monolayer PtS2 on Pd(111) by ML-r2SCAN+rVV10 => unrelaxed work of adhesion 1.75 J m-2
1L-SnSe2 on a Zn(0001) electrode by ML-r2SCAN+rVV10 => unrelaxed work of adhesion 0.65 J m-2